Output of a DFT surrogate for known or invented materials (not calculations).

amorphous Mg₀.₄₁Si₀.₃₆Sc₀.₂₃O₁.₄₇₅ by an ML model of a learned potential => density 2.97 g/cm³
amorphous S42Ti27La18Ta13 oxide by an ML model of a learned potential => density 4.38 g/cm³
amorphous Ge₁₄Se₆₃Te₂₃ by an ML model of a learned potential => density 4.49 g/cm³
amorphous Al₀.₅₄Te₀.₃₁Sc₀.₁₅O₁.₆₅₅ by an ML model of a learned potential => density 3.84 g/cm³